# Values estimated by a neural network (not first-principles results)

Q: What does ML-r2SCAN give for monoclinic Sr12Zr3CO20 (P21/c) (calculated at 300 K)?
A: The volumetric specific heat at constant volume is 2.19 MJ/(m³ K).